Approximate values from a learned model for known or invented materials (not simulated directly).

InGaSb (12.5% In)/In0.1875Al0.8125As0.75Sb0.25, pseudomorphic on GaAs(001) by ML-HSE06 with spin–orbit coupling (remark: this method failed a lab check) => hole barrier from the first layer into the second 1.16 eV